Estimated by a model fitted to DFT

1. hexagonal NbN (10-10) covered by orthorhombic Nb₂B₃ (010): ML-r2SCAN+rVV10 separation work 3.6 J/m^2
2. P63/mmc Cd(0001) on P6/mmm CoSn(0001): ML-r2SCAN+rVV10 separation work 2.1 J/m^2
3. Pm-3m RuAl(110) on Fm-3m Ca(110): ML-r2SCAN+rVV10 separation work 2.2 J/m^2
4. SnSe (010) (Cmcm) covered by orthorhombic PtO₂ (100): ML-r2SCAN+rVV10 separation work 1.8 J/m^2
5. hcp Os (10-11) covered by B2 PrMg (110): ML-r2SCAN+rVV10 separation work 3.8 J/m^2
6. cubic TaIr₃ (111) covered by CsCl-type TmTl (111): ML-r2SCAN+rVV10 separation work 3.4 J/m^2
7. Pm-3m Ni3Ge(100) on P42/nmc ZrO2(100): ML-r2SCAN+rVV10 (remark: this method failed a lab check: work of separation) separation work 1.9 J/m^2
8. pyrochlore Bi₂Ru₂O₇ (110) covered by cubic Mo₃Ge (110): ML-r2SCAN+rVV10 separation work 3.9 J/m^2
9. cubic ScAl₃ (100) covered by cubic V₃Sn (100): ML-r2SCAN+rVV10 separation work 3.3 J/m^2
10. tetragonal NbP (101) covered by tetragonal V₃B₂ (201): ML-r2SCAN+rVV10 separation work 4.3 J/m^2
11. fluorite-type HgF₂ (100) covered by fcc Cu (100): ML-r2SCAN+rVV10 (remark: this method failed a lab check: work of separation) separation work 2.2 J/m^2
12. Pm-3m LuPd(110) on P42/mnm ZnF2(110): ML-r2SCAN+rVV10 (remark: this method failed a lab check: work of separation) separation work 1.7 J/m^2